Surrogate-model predictions

Compound	Functional	Remark	Work of separation [J/m²]
Na(110) on Nb2C(01−11) (anti-CdI2 structure)	estimated r2SCAN+rVV10	this method has passed no lab check, and failed one on pairs that react	1.24